Machine-learning estimates for real and hypothetical materials

We ran ML-r2SCAN on YIrP2 (space group Cmcm) and found that its optical reflectivity R at 550 nm is 44.9 %. When Y2Ir6C (space group Fm-3m) is calculated with ML-r2SCAN, the Young modulus is 318 GPa. We ran ML-r2SCAN+rVV10 on amorphous Mg27Te58Se15 (remark: a learned potential made the glass) and found that its average CN is 3.4. We ran ML-r2SCAN on La2SrCaPd (space group P4/mmm) and found that its energy of cohesion is 3.41 eV atom⁻¹. We ran ML-r2SCAN on PuRuO2 (space group Pnma) and found that its C33 is 260 GPa. When ThGeS (space group I4/mmm) is calculated with ML-r2SCAN, the worst-axis resistivity scaling figure of merit ρ0 × λ is 263 ×10⁻¹⁶ Ω m². We ran ML-r2SCAN shifted to the HSE06 gap on ZnHfF6 (space group Fm-3m) and found that its energy at which direct absorption first reaches 10 per micrometre is 9.47 eV. When lithium hexafluorostannate (Li2SnF6) (space group P-31m) (300 K) is calculated with ML-r2SCAN, the 50% thermal conductivity accumulation frequency is 69.2 cm-1. We ran ML-r2SCAN on LaNi2Si3 (space group I4/mmm) and found that its logarithmic volume derivative of the magnetic moment is 2.23. When Th8CoCa3 (space group P63mc) is calculated with ML-r2SCAN, the logarithmic volume derivative of the magnetic moment is 5.83. We ran ML-r2SCAN on Ir2NbIn (space group P4/mmm) and found that its V/N is 16.3 Å3/atom. We ran ML-r2SCAN on Mg2Zn3Ga2 (space group C2/m) and found that its lowest bare plasma energy over all polarisations is 6.02 eV. We ran ML-r2SCAN on SrZr3In12 (space group P21212) and found that its imaginary part of the interband dielectric function at 2 eV is 30.0. When interstitial Se in ordered BaSe0.8Te0.2 (space group R3m) (optimal growth conditions for forming the defect) is calculated with ML-r2SCAN with HSE06 band edges (remark: further charges may be stable), the formation energy (charge +1, Fermi level at VBM) is 1.15 eV. We ran ML-r2SCAN+rVV10 on C16H13NO3S2 (space group P21) and found that its estimated minimum vertical gap between the valence and conduction bands is 3.20 eV. We ran ML-r2SCAN+rVV10 on NaIn2Ga (space group Pnma) and found that its optical reflectivity R at 550 nm is 70.0 %.